Learned estimates of DFT results for real and hypothetical materials (not first-principles results)

formula	space group	functional	refractive index at long wavelengths
ZrScLiON2	Imm2, No. 44	ML-r²SCAN+rVV10 shifted to the HSE06 gap	2.5
Bi4Sr8Sb4SeO19	P4/mmm, No. 123	ML-r²SCAN+rVV10 shifted to the HSE06 gap	2.3
ZnMgTe2	R3m, No. 160	ML-r²SCAN shifted to the HSE06 gap	2.5
U3MnRb2O11	Cm, No. 8	ML-r²SCAN+U shifted to the HSE06 gap	2.1
C3Lu2MoO9	P-3m1, No. 164	ML-r²SCAN shifted to the HSE06 gap	1.9
NH4CaCl3	P21	ML-r²SCAN+rVV10 shifted to the HSE06 gap	1.6
Li3Ga7Ge6N16	P63	ML-r²SCAN shifted to the HSE06 gap	2.2
Cd2GeTeSe3	P1	ML-r²SCAN+rVV10 shifted to the HSE06 gap	2.7
Al2PtSe3	R-3	ML-r²SCAN+rVV10 shifted to the HSE06 gap	2.8
CdRb2Cl3F	Immm, No. 71	ML-r²SCAN+rVV10 shifted to the HSE06 gap	1.6
rhombohedral neodymium aluminum borate	-	ML-r²SCAN+U shifted to the HSE06 gap	1.7
W7PdY3Ba21O48	P-1, No. 2	ML-r²SCAN shifted to the HSE06 gap	2.1
TlCu2F7	C2/c, No. 15	ML-r²SCAN+U shifted to the HSE06 gap	1.6
MnNa2SiSe4	Fm-3m, No. 225	ML-r²SCAN shifted to the HSE06 gap	2.3
SnMg3Na2Sb2P2	Cm, No. 8	ML-r²SCAN shifted to the HSE06 gap	3.0
Mn3Tl8Si4HgSe16	I-42m	ML-r²SCAN+rVV10 shifted to the HSE06 gap	2.9